# Neural-network predictions

Q: What does ML-r²SCAN+rVV10 give for O1 Rb2 in Pn3̄m?
A: The volume is 26 Å³/atom.

Q: What does ML-r²SCAN+rVV10 give for Be1 Mg1 Te2 in Pmn2₁?
A: The hole mass (along c) is 0.9 m_e.

Q: What does ML-DFT-r2SCAN give for Y5Th24 in I-43m?
A: The universal anisotropy index is 0.16.

Task: estimate the ML-DFT-r2SCAN result for Be4 Mg1 Te5 in Cmc2₁ (at 300 kelvin).
Answer: lattice thermal diffusivity 14 mm²/s

Task: estimate the ML-r²SCAN+rVV10 result for Ge2 O7 S1 in Pmn2₁.
Answer: Young's modulus 37 GPa

Task: estimate the ML-DFT-r2SCAN result for Nb11 Si5 in Amm2.
Answer: states at Fermi level 0.49 per eV per atom

Q: What does ML-DFT-r2SCAN give for Mn1 Ru1 Si2 Y1 in I4̄m2?
A: The Curie Weiss temperature is 477 K.

Q: What does ML-r²SCAN+rVV10 and r²SCAN give for F4 H2 O3 Te2 in Fdd2?
A: The largest longitudinal g is 209 mV m/N.